Cd4Sc6O12Te (I-43m) was studied in ML-r2SCAN, where its Fröhlich polaron constant α of conduction electrons equals 1.47.
Within ML-r2SCAN, BeSnO2 (Pna21) is found to have a Fröhlich polaron constant α of conduction electrons of 1.63.